Machine-learning estimates, not calculations

| Compound | Functional | Remark | Work of separation [J/m²] |
|---|---|---|---|
| Pnma IrGe(001) on P-3m1 Pr2O3(01-11) | estimated r²SCAN+rVV10 | this method failed a lab check: work of separation | 1.45 |
| Cu₂SiS₃(010) with an AlNbO₄(110) overlayer | estimated r²SCAN+rVV10 | - | 1.15 |
| Fe₃Al₂Si₃(001) with an AuSn(10-11) overlayer | estimated r²SCAN+rVV10 | this method failed a lab check: work of separation | 2.71 |
| LaGaO₃(001) with a ThO₂(110) overlayer | estimated r²SCAN+rVV10 | - | 1.46 |
| CuGaSe₂(101) with an YB₆(110) overlayer | estimated r²SCAN+rVV10 | this method failed a lab check: work of separation | 1.51 |
| Ag(111) on Na2O(111) (antifluorite structure) | estimated r²SCAN+rVV10 | this method failed a lab check: a work of adhesion's change between two substrates | 0.55 |
| P-3m1 TiTe2(0001) on P63/mmc Ru(10-11) | estimated r²SCAN+rVV10 | - | 1.93 |
| ScNi₂(100) with a Re(0001) overlayer | estimated r²SCAN+rVV10 | - | 4.37 |
| Ti₃InN(111) with a PdCoO₂(0001) overlayer | estimated r²SCAN+rVV10 | - | 5.49 |
| CuPd(110) on a B-terminated AlB₂(0001) substrate | estimated r²SCAN+rVV10 | this method has passed no lab check, and failed one on pairs that react | 3.29 |
| Au(110) with a LuRh₂(110) overlayer | estimated r²SCAN+rVV10 | - | 3.62 |
| InGaSb₂(001) [zincblende (100)] with a Ge(100) overlayer | estimated r²SCAN+rVV10 | - | 1.35 |
| MgSiN₂(010) with a K₂Pt(110) overlayer | estimated r²SCAN+rVV10 | - | 0.78 |
| ZnTe(111)B with an YGa₂(11-20) overlayer | estimated r²SCAN+rVV10 | this method failed a lab check: work of separation | 1.12 |
| Sr₂Sn(100) with a CoSn₂(101) overlayer | estimated r²SCAN+rVV10 | this method failed a lab check: work of separation | 1.12 |
| PbTe(110) with a Ti₅Si₄(001) overlayer | estimated r²SCAN+rVV10 | this method failed a lab check: work of separation | 1.61 |
| NiMnSb(111) with a PtAl(100) overlayer | estimated r²SCAN+rVV10 | - | 3.03 |
| P-62m Yb3Si5(10-11) on Pbcn W2C(111) | estimated r²SCAN+rVV10 | - | 3.75 |
| Nb₅Ge₃(110) with a FeNi₃(110) overlayer | estimated r²SCAN+rVV10 | - | 4.87 |
| Zr₅Al₃C(0001) with an AuSn(0001) overlayer | estimated r²SCAN+rVV10 | - | 3.21 |
| SrZn₂P₂(0001) with a PbF₂(111) overlayer | estimated r²SCAN+rVV10 | - | 0.93 |
| NiSi₂(111) with a Ta₆S(001) overlayer | estimated r²SCAN+rVV10 | - | 4.16 |
| Ni₅Ge₃(100) with a Ni₃Sn₄(20-1) overlayer | estimated r²SCAN+rVV10 | - | 2.76 |
| Nb₃S₄(10-10) with a Nb₅Se₄(100) overlayer | estimated r²SCAN+rVV10 | - | 1.76 |
| Zr₂Si(211) with a FeRh(100) overlayer | estimated r²SCAN+rVV10 | - | 3.71 |
| ThNi₂(10-11) with a Rh(110) overlayer | estimated r²SCAN+rVV10 | - | 4.77 |
| MoP(10-11) with an YCu₅(11-21) overlayer | estimated r²SCAN+rVV10 | - | 3.41 |
| Fm-3m Au(111) on Pm-3m TmIn3(110) | estimated r²SCAN+rVV10 | - | 2.32 |
| MgIn₂S₄(100) with a Nb₃Sn(110) overlayer | estimated r²SCAN+rVV10 | this method failed a lab check: work of separation | 3.15 |
| CuGaS₂(103) with a NdN(100) overlayer | estimated r²SCAN+rVV10 | - | 1.04 |
| FeSe₂(010) with a BeS(110) overlayer | estimated r²SCAN+rVV10 | - | 1.59 |
| MgH₂(101) with a CaGeN₂(101) overlayer | estimated r²SCAN+rVV10 | - | 1.72 |